Machine-learning estimates, not calculations

Task: estimate the surrogate r2SCAN+rVV10 result for the Mo$_2$C(111)/TbZn(100) interface.
Answer: interfacial work of separation 3.85 J/m^2

Q: What does surrogate r2SCAN+rVV10 give for the LaRu$_2$(111)/Ti(0001) interface?
A: The interfacial work of separation is 3.4 J/m^2.

Q: What does surrogate r2SCAN+rVV10 give for the TaB(010)/SrGa$_4$(112) interface?
A: The interfacial work of separation is 3.71 J/m^2.

Q: What does surrogate r2SCAN+rVV10 give for the LaCu$_2$(10$\bar{1}$0)/Hf$_2$Te(001) interface?
A: The interfacial work of separation is 1.63 J/m^2.

Q: What does surrogate r2SCAN+rVV10 give for P6222 NbGe2(10-10) on Pm-3m FeNi3(100)?
A: The interfacial work of separation is 3.91 J/m^2.

Q: What does surrogate r2SCAN+rVV10 give for the Hf$_2$Si(211)/AuZn(110) interface?
A: The interfacial work of separation is 3.04 J/m^2.

Task: estimate the surrogate r2SCAN+rVV10 result for the ThCl$_4$(001)/GaSb(100) interface.
Answer: interfacial work of separation 0.32 J/m^2

Q: What does surrogate r2SCAN+rVV10 give for the Pt(100)/MgGeAs$_2$(001) interface (remark: this method failed a lab check: work of separation)?
A: The interfacial work of separation is 3.29 J/m^2.

Q: What does surrogate r2SCAN+rVV10 give for P63/mmc Sr(10-10) on P6/mmm TaB2(10-11)?
A: The interfacial work of separation is 1.8 J/m^2.

Task: estimate the surrogate r2SCAN+rVV10 result for the MgAg(110)/Ni$_2$Si(100) interface.
Answer: interfacial work of separation 2.55 J/m^2

Q: What does surrogate r2SCAN+rVV10 give for Fm-3m CaO(100) on Pm-3m KMgF3(110)?
A: The interfacial work of separation is 0.53 J/m^2.

Task: estimate the surrogate r2SCAN+rVV10 result for the NiMnSb(110)/Ru(0001) interface.
Answer: interfacial work of separation 3.64 J/m^2

Q: What does surrogate r2SCAN+rVV10 give for Pd(001) on Ti-terminated Ti$_2$GaC(0001) (remark: this method has passed no lab check, and failed one on pairs that react)?
A: The interfacial work of separation is 5.74 J/m^2.

Task: estimate the surrogate r2SCAN+rVV10 result for the Cs(110)/Ti$_3$SiC$_2$(0001) interface.
Answer: interfacial work of separation 1.14 J/m^2

Task: estimate the surrogate r2SCAN+rVV10 result for the Y$_2$C$_3$(110)/Te$_3$SeO$_8$(001) interface (remark: this method failed a lab check: work of separation).
Answer: interfacial work of separation 1.54 J/m^2

Task: estimate the surrogate r2SCAN+rVV10 result for the In(110)/VB$_2$(10$\bar{1}$2) interface.
Answer: interfacial work of separation 2.52 J/m^2

Task: estimate the surrogate r2SCAN+rVV10 result for I4/mmm WSi2(001) on R-3m SrZrN2(10-14) (remark: this method failed a lab check: work of separation).
Answer: interfacial work of separation 1.3 J/m^2

Task: estimate the surrogate r2SCAN+rVV10 result for Tl(0001) on ZnWO$_4$(010) (remark: this method failed a lab check: a work of adhesion's change between two substrates).
Answer: interfacial work of separation 0.5 J/m^2

Q: What does surrogate r2SCAN+rVV10 give for the VIr$_3$(110)/PdSb$_2$(110) interface?
A: The interfacial work of separation is 3.99 J/m^2.

Q: What does surrogate r2SCAN+rVV10 give for the Ho(10$\bar{1}$1)/ScTe(10$\bar{1}$0) interface?
A: The interfacial work of separation is 1.35 J/m^2.

Q: What does surrogate r2SCAN+rVV10 give for the SrSn$_2$As$_2$(0001)/ZrSi$_2$(010) interface?
A: The interfacial work of separation is 1.49 J/m^2.

Q: What does surrogate r2SCAN+rVV10 give for Au(111) on ZnGa$_2$O$_4$(001) (remark: this method failed a lab check: a work of adhesion's change between two substrates)?
A: The interfacial work of separation is 1.03 J/m^2.

Task: estimate the surrogate r2SCAN+rVV10 result for Fm-3m ThP(100) on R-3m RbPrSe2(10-11) (remark: this method failed a lab check: work of separation).
Answer: interfacial work of separation 0.5 J/m^2

Task: estimate the surrogate r2SCAN+rVV10 result for the Y$_2$C$_3$(110)/YN(100) interface (remark: this method failed a lab check: work of separation).
Answer: interfacial work of separation 1.67 J/m^2